Estimated by a model fitted to DFT

Calculations on the Mg_Hf-O_i complex in monoclinic HfO2 with estimated HSE06 (remark: shallow levels aren't counted) yield a -2/-4 ionization level above the VBM of 3.04 eV.
Calculations on the -1 state of vacancy-assisted Cl on C sites (with V_C) in 3C-SiC with surrogate r2SCAN yield a kinetic barrier to long-range diffusion of 3.97 eV.